Calculated results with some random noise added

compound & space group & case & functional & remark & result \\
\hline
ZnSe & - & diffusing He interstitials carrying total charge 0, zinc-blende & approximate r2SCAN & - & migration barrier (in all three dimensions) 0.41 eV \\
BN & - & Fe(i)^0, zinc-blende, unpaired electrons: 2 & approximate HSE06 & - & migration barrier (in all three dimensions) 0.99 eV \\
zinc-blende ZnTe & - & substitutional As on the Te sublattice diffusing with a Te vacancy carrying total charge +1 & approximate r2SCAN & - & migration enthalpy (in all three dimensions) 2.07 eV \\
GaP & F-43m & Y substituting Ga and migrating via a Ga vacancy with charge -3, zinc-blende & approximate r2SCAN & - & long-range migration barrier (in all three dimensions) 2.89 eV \\
GeO2 & P42/mnm & La in interstitial configuration, q = +3, rutile & approximate HSE06 & r2SCAN's barrier changed by -0.31 eV from the smaller supercell to the larger, so it may not be converged in the cell's size; In r2SCAN a form with the displaced host atom further from the guest, or the host further rearranged, lies up to 0.1 eV below the lowest compact form & migration enthalpy (in all three dimensions) 2.19 eV \\
GaAs & F-43m & S_i carrying total charge 0, zinc-blende & approximate r2SCAN & - & activation energy for migration (in all three dimensions) 0.3 eV \\
SiC & P63mc & As_Si + V_Si complex with charge -2, 4H, unpaired electrons: 1 & approximate r2SCAN & - & energy barrier for diffusion (excluding formation) (within the (0 0 1) plane) 3.16 eV \\
C & - & interstitial Zn atoms carrying total charge 0, diamond-cubic & approximate r2SCAN & At the lowest form the closed shell isn't the lowest electronic state; In r2SCAN, at the lowest form, the triplet lies only -0.04 eV from the closed shell before it relaxes, and no path was calculated in it & migration enthalpy (along [1 0 -1]) 2.13 eV \\
wurtzite ZnO & - & Ga_Zn bound to a nearest-neighbour Zn vacancy carrying total charge -1 & approximate r2SCAN & - & diffusion barrier (within the (0 0 1) plane) 1.34 eV \\
rock-salt MgO & - & Zn_i in the +2 charge state & approximate r2SCAN & - & migration barrier (in all three dimensions) 0.76 eV \\